AgPd7Ga4 (P-3m1); ML-r²SCAN; reflectance (450 nm): 46 %
Cs6C32F7 (No. 146); ML-r²SCAN; states at Fermi level: 0.15 per eV per atom
Fe2Pd2ZnBi (I-42d); ML-r²SCAN; elastic constant (C11): 146 GPa
SrCaSb2S4F2 (No. 4); ML-r2SCAN+rVV10 shifted to the HSE06 gap; Abbe number: 7
La2Zn7Sn (No. 115); ML-r²SCAN; formation energy with spin-orbit coupling: -0.4 eV/atom
Ca2BiMnS5 (No. 36); ML-r²SCAN; transverse sound speed: 2.2 km/s
C13H14FNO6 (No. 2); ML-r2SCAN+rVV10; estimated least direct gap: 2.8 eV
Sr2Pt4GeSi3 (No. 115); ML-r²SCAN; resistivity times mean free path along best axis: 10 ×10⁻¹⁶ Ω m²
BaNi2(AsO4)2 (No. 148); ML-HSE06; estimated least direct gap: 5.0 eV
CaFeO2 (No. 123); ML-r2SCAN+U; vibrational free energy (298 K): 25 meV/atom
cubic LaZn(110)/SiO2(001) [I-42d] junction, fit 2; ML-r2SCAN+rVV10; interface dipole: -2.8 eV
YSr2Ga6 (No. 18); ML-r²SCAN; resistivity times mean free path along worst axis: 47 ×10⁻¹⁶ Ω m²
La2Sc8TiInNi2 (No. 71); ML-r²SCAN; absorption of a small sphere in water (700 to 1350 nm): 5.2 μm²/μm³
HoMnB (No. 164); ML-r²SCAN; mean sound speed: 3.0 km/s
Sc16Zn9InGaNi (No. 71); ML-r²SCAN; colour CIELAB (L*): 76
Sr2SiTe2O2 (P21/m); ML-r2SCAN+rVV10 and r2SCAN; electron Frohlich coupling: 1.8
Cs5NaBi2 (No. 166); ML-HSE06; estimated band gap with spin-orbit coupling: 0.3 eV
Ag2TeI2Br4 (No. 139); ML-r2SCAN+rVV10 shifted to the HSE06 gap; birefringence at long wavelengths: 0.5
Fe3Pt4Ga2 (No. 12); ML-r²SCAN; states at Fermi level with spin-orbit coupling: 0.41 per eV per atom
SrCaMgZn (No. 44); ML-r²SCAN; interband ε2 (1.25 eV): 15
Cs2Si(NO3)6 (No. 148); ML-r2SCAN shifted to the HSE06 gap; birefringence at long wavelengths: 0.03
Na2HfSe3 (No. 8); ML-r²SCAN; highest phonon frequency: 242 cm-1
Ca2RhV3Si4 (No. 115); ML-r²SCAN; lowest plasma frequency: 1.2 eV
Ba2GeF8 (C2/m); ML-r²SCAN; Poisson ratio: 0.35